We used a machine-learned model to estimate what the named method would give for every value below; these are not calculations or measurements. Some random noise has been added.

We report the estimated r2SCAN dopant segregation energy (best interface site relative to the semiconductor interior, negative if the interface is preferred) for Ga occupying one Ge site at an interface site in the TiNiGa (relaxed from COD 1522447)/Ge(110) stack (remark: an idealized interface) as -0.5 eV.
[estimated HSE06] The association energy (energy released on pairing, with all species neutral) for the nearest-neighbour configuration of Cl occupying one O site and the Ta_i defect in In2O3 is about -1.54 eV.
Property: total cluster binding energy; system: a cluster of three Ga and one Mg substituted next to a vacancy in Ge (Fd-3m) (remark: all defects neutral); estimated HSE06 value: 3.51 eV.
At the estimated HSE06 level, the pairwise binding energy for a single vanadium atom replacing Mo next to Ge at a site normally held by Mo in monolayer MoS2 (remark: all defects neutral) is 0.4 eV.
The estimated HSE06 prediction for the binding energy (neutral pair relative to its separate neutral parts, positive if bound) of a substitutional Br atom as a nearest neighbour of one Al atom in place of a host Si atom in silicon is 2.2 eV.
Based on estimated HSE06, the neutral-pair binding energy for substitutional Cl on the Si site immediately neighbouring an extra Co atom between lattice sites in Si is estimated at 2.1 eV.
The relaxed interfacial work of separation obtained with estimated r2SCAN for the Au(111)/Pd-ended delafossite-type PdCoO2(0001) boundary decorated with S at a coverage of 0.14 ML (remark: not checked against measurements) is 1.6 J/m2.
Within the estimated HSE06 approximation, the neutral-state binding energy for a defect pair in Al2O3 (R-3c) with an interstitial O atom next to vanadium substituting for Al takes the value 5.3 eV.
According to estimated r2SCAN, the bulk-to-interface transfer energy (dopant energy at the best interface site minus that in the semiconductor) for Pd3B on Si(001) with the Sc_i defect at the interface (remark: an idealized interface) equals -3.24 eV.
In estimated r2SCAN+rVV10, the relaxed work of separation (impurity left on the energetically preferred surface) associated with a layer of Co(0001) on a substrate of Y2SiO5(-111) (X2 oxyorthosilicate structure) with 5.3 atoms/nm² of S sandwiched between them (remark: this method failed a lab check: a work of adhesion's change between two substrates) is 0.9 J/m2.
